Estimates from a network trained on simulations for real and hypothetical materials.

[ML-r2SCAN+rVV10] Zn(0001) on N-ended Ti3AlN(111) (antiperovskite structure): interfacial separation = 1.60 Å
[ML-r2SCAN+rVV10] Ta(110) on MoO2(−101) (tugarinovite structure): interfacial separation = 1.14 Å
[ML-r2SCAN+rVV10] Bi(0001)/Si3N4(0001) (β-silicon nitride type) interface: interfacial separation = 2.49 Å
[ML-r2SCAN+rVV10] Sb(0001)/Sn-terminated orthorhombic perovskite-type SrSnO3(010) interface: interfacial separation = 2.11 Å